Surrogate-model predictions

crystal & method & remark & result \\
\hline
tetragonal NbTe$_{4}$(100) on an orthorhombic Ag$_{3}$PS$_{4}$(100) substrate & ML-r2SCAN+rVV10 & this method failed a lab check: work of separation & ideal work of separation (W$_{sep}$) 0.53 J/m² \\
cubic RhSi(110) on a cubic K$_{2}$Se(110) substrate & ML-r2SCAN+rVV10 & this method failed a lab check: work of separation & ideal work of separation (W$_{sep}$) 0.87 J/m² \\
monoclinic Nb$_{2}$O$_{5}$(111) on an orthorhombic Ca$_{2}$Si(011) substrate & ML-r2SCAN+rVV10 & - & ideal work of separation (W$_{sep}$) 1.79 J/m² \\
CuAu-type NbIr(100) on a monoclinic Ba$_{2}$Bi$_{2}$O$_{5}$(10$\bar{1}$) substrate & ML-r2SCAN+rVV10 & this method failed a lab check: work of separation & ideal work of separation (W$_{sep}$) 2.39 J/m² \\
Fd-3m NdPt2(110) on Pm-3m MgAg(110) & ML-r2SCAN+rVV10 & - & ideal work of separation (W$_{sep}$) 2.44 J/m² \\
body-centered cubic Nb(100) on a hexagonal Cr$_{2}$AlC(0001) substrate & ML-r2SCAN+rVV10 & - & ideal work of separation (W$_{sep}$) 4.51 J/m² \\
rhombohedral B(10$\bar{1}$1) on an orthorhombic OsP$_{2}$(010) substrate & ML-r2SCAN+rVV10 & - & ideal work of separation (W$_{sep}$) 3.74 J/m² \\
Nb(110)/Li$_{2}$O(110) interface & ML-r2SCAN+rVV10 & this method failed a lab check: a work of adhesion's change between two substrates & separation work 1.71 J/m² \\
NaCl-type NdTe(100) on a cubic BaO(100) substrate & ML-r2SCAN+rVV10 & this method failed a lab check: work of separation & ideal work of separation (W$_{sep}$) 0.5 J/m² \\
P63/mmc TaS2(0001) on R-3c GaF3(0001) & ML-r2SCAN+rVV10 & this method failed a lab check: work of separation & ideal work of separation (W$_{sep}$) 0.16 J/m² \\
hexagonal TaB$_{2}$(10$\bar{1}$1) on a cubic YIr$_{2}$(110) substrate & ML-r2SCAN+rVV10 & - & ideal work of separation (W$_{sep}$) 3.87 J/m² \\
K(110) on Mo2C(111) (ζ-Fe2N structure) & ML-r2SCAN+rVV10 & this method has passed no lab check, and failed one on pairs that react & separation work 1.02 J/m² \\
P63/mmc Zr2InN(0001) on P4/mmm TiAl(110) & ML-r2SCAN+rVV10 & - & ideal work of separation (W$_{sep}$) 3.74 J/m² \\
tetragonal TaMoN(001) on a cubic CdTe(110) substrate & ML-r2SCAN+rVV10 & this method failed a lab check: work of separation & ideal work of separation (W$_{sep}$) 0.63 J/m² \\
cubic Nb$_{3}$Ge(110) on a body-centered cubic Li(110) substrate & ML-r2SCAN+rVV10 & - & ideal work of separation (W$_{sep}$) 2 J/m² \\
orthorhombic Nb$_{3}$B$_{4}$(001) on a cubic Cu$_{3}$TaSe$_{4}$(110) substrate & ML-r2SCAN+rVV10 & this method failed a lab check: work of separation & ideal work of separation (W$_{sep}$) 1.96 J/m² \\
tetragonal Ti$_{2}$N(110) on an orthorhombic PdGe(011) substrate & ML-r2SCAN+rVV10 & - & ideal work of separation (W$_{sep}$) 3.62 J/m² \\
cubic RbF(100) on a cubic MgSe(100) substrate & ML-r2SCAN+rVV10 & - & ideal work of separation (W$_{sep}$) 0.5 J/m² \\
hexagonal NbN(10$\bar{1}$0) on a palmierite-type Ba$_{3}$V$_{2}$O$_{8}$(0001) substrate & ML-r2SCAN+rVV10 & this method failed a lab check: work of separation & ideal work of separation (W$_{sep}$) 0.48 J/m² \\
I4/mmm In(110) on P21/m TaS3(10-2) & ML-r2SCAN+rVV10 & - & ideal work of separation (W$_{sep}$) 0.46 J/m² \\
cubic TbHg(110) on an orthorhombic Ca$_{3}$SiO(001) substrate & ML-r2SCAN+rVV10 & this method failed a lab check: work of separation & ideal work of separation (W$_{sep}$) 1.43 J/m² \\
I-42d CaGeN2(110) on C2/c LaNbO4(22-1) & ML-r2SCAN+rVV10 & - & ideal work of separation (W$_{sep}$) 1.86 J/m² \\
orthorhombic AuSn$_{4}$(010) on a L-Mg$_{2}$NF(001) substrate & ML-r2SCAN+rVV10 & this method failed a lab check: work of separation & ideal work of separation (W$_{sep}$) 0.73 J/m² \\
tetragonal SrGa$_{4}$(112) on a cubic RuSe$_{2}$(100) substrate & ML-r2SCAN+rVV10 & this method failed a lab check: work of separation & ideal work of separation (W$_{sep}$) 1.41 J/m² \\
Ta(110) on GeO2(0001) (quartz structure) & ML-r2SCAN+rVV10 & this method failed a lab check: a work of adhesion's change between two substrates & separation work 2.11 J/m² \\
C49 HfGe$_{2}$(001) on a B1 NaI(100) substrate & ML-r2SCAN+rVV10 & this method failed a lab check: work of separation & ideal work of separation (W$_{sep}$) 0.37 J/m² \\
Cu(111)/WB(112) interface & ML-r2SCAN+rVV10 & this method has passed no lab check, and failed one on pairs that react & separation work 3.39 J/m² \\
cubic HoTl(100) on a tetragonal RbN$_{3}$(100) substrate & ML-r2SCAN+rVV10 & this method failed a lab check: work of separation & ideal work of separation (W$_{sep}$) 1.18 J/m² \\
tetragonal PdHg(110) on a hexagonal YCu$_{5}$(11$\bar{2}$1) substrate & ML-r2SCAN+rVV10 & - & ideal work of separation (W$_{sep}$) 2.6 J/m² \\
Pm-3m YB6(110) on Im-3m Na(110) & ML-r2SCAN+rVV10 & - & ideal work of separation (W$_{sep}$) 1.6 J/m² \\
NaCl-type TbTe(100) on a rhombohedral Ti$_{8}$C$_{5}$(01$\bar{1}$2) substrate & ML-r2SCAN+rVV10 & - & ideal work of separation (W$_{sep}$) 1.52 J/m² \\
P4/nmm AgLaOS(001) on Pnma PbBi2S4(001) & ML-r2SCAN+rVV10 & - & ideal work of separation (W$_{sep}$) 1.02 J/m² \\